Task: estimate the ML-r²SCAN result for Al3GaRu4O14 (No. 166).
Answer: shear modulus G 114 GPa